Surrogate-model predictions

AlAs (F-43m), +1 state of Ni atom at an interstitial site, zinc-blende by ML-r2SCAN => rate-limiting migration barrier 0.38 eV